{"formula": "Y6AuMg5", "sg": "Cmmm", "xc": "ML-r2SCAN", "plasma frequency [eV]": 2.81}
{"formula": "interface of In0.375Al0.625As0.5P0.5 with AlAs1−xPx (x = 0.0625) (substrate: GaAs(001))", "xc": "ML-HSE06 + spin-orbit coupling", "remark": "this method failed a lab check", "electron barrier from the first layer into the second [eV]": -0.08}
{"formula": "Ti-Ir compound Ti3Ir", "sg": "P42/n, No. 86", "case": "Ti diffusing interstitially, path: the easiest", "xc": "ML-r2SCAN on a learned potential's paths", "migration barrier [eV]": 0.37}
{"formula": "lanthanum iridium sulfide La3IrS6", "sg": "Fdd2, No. 43", "xc": "ML-r2SCAN+rVV10", "energy of formation [eV per atom]": -1.93}
{"formula": "β-BaVSi2O7", "case": "neutral O vacancy (Vac_O), O-rich conditions", "xc": "ML-r2SCAN+U", "defect formation energy [eV]": 4.59}
{"formula": "Au-Ga compound Au2Ga3", "sg": "I4/mmm, No. 139", "case": "(110) surface", "xc": "ML-r2SCAN", "surface energy [J/m²]": 0.62}
{"formula": "mercury zinc copper oxide HgZnCuO3", "sg": "Cmc21, No. 36", "xc": "ML-HSE06", "estimated band gap [eV]": 1.83}
{"formula": "Cd2CaCoV2F14", "sg": "C2/c, No. 15", "xc": "ML-HSE06", "estimated band gap [eV]": 3.26}
{"formula": "gallium ruthenium oxide Ga2Ru2O7", "sg": "Cmcm, No. 63", "case": "at T = 300 K", "xc": "ML-r2SCAN", "isotopically pure lattice thermal conductivity [W/(m K)]": 6.8}
{"formula": "Cs2BeSiO4", "sg": "I-42m, No. 121", "case": "(110) surface", "xc": "ML-r2SCAN+rVV10", "ionization potential [eV]": 3.26}
{"formula": "Zr-Co-In compound Zr2Co3In", "sg": "P63/mmc, No. 194", "xc": "ML-r2SCAN", "plasma frequency [eV]": 2.11}
{"formula": "In7GaO12", "sg": "C2/c", "case": "Ga and In on each other's sites, charge: 0", "xc": "ML-r2SCAN", "energy to exchange two nearby atoms [eV]": 0.15}
{"formula": "LaCo2SbN", "sg": "Cmcm", "xc": "ML-r2SCAN", "shear modulus [GPa]": 60}
{"formula": "Ta2Co on InP(001)", "xc": "ML-r2SCAN", "interface energy [J/m²]": 0.18}
{"formula": "non-crystalline Sn6Ge48As27Se19 (at.%)", "xc": "ML-r2SCAN with HSE06's shift", "remark": "a learned potential made the glass; this method failed a lab check", "estimated Tauc gap [eV]": 0.42}
{"formula": "CeZrBe4Ge4", "sg": "P4/mmm", "xc": "ML-r2SCAN", "resistivity at 300 K [μΩ cm]": 28.0}